Surrogate-model predictions

## wurtzite ZnO [P63mc], nearest-neighbour pair of La at a site normally held by Zn and Te occupying one O site
estimated HSE06 results
remark: shallow levels aren't counted
ε(+2/+1) referenced to the valence band edge: 0.19 eV